Within ML-r²SCAN, ScGe on InAlP2(110) is found to have an interface energy E_int of -0.22 J/m2.

Within ML-r²SCAN, La2Ni3 deposited on AlAs (001) is found to have an interface energy E_int of -1.17 J/m2.